Estimated by a model fitted to DFT

When W on Hf's site next to interstitial Li in monoclinic HfO2 (P21/c) is calculated with estimated HSE06, the fixed-charge binding energy for W_Hf(-1) + Li_i(-1) → W_Hf–Li_i(-2) is 1.1 eV.
When the C_As-Ga_As complex in zinc-blende GaAs (F-43m) is calculated with surrogate HSE06, the binding energy of the -3 complex is -0.47 eV.
When Mn on Zn's site next to Ta on Zn's site in wurtzite ZnO is calculated with ML-predicted HSE06, the neutral complex dissociation energy is 0.03 eV.
When a nearest-neighbor pair of Mg at an In site and Ge replacing an In atom in InGaZnO4 (P2/m) (an ordered alloy) is calculated with ML-predicted HSE06, the binding energy with the Fermi level at the valence band's top is 0.02 eV.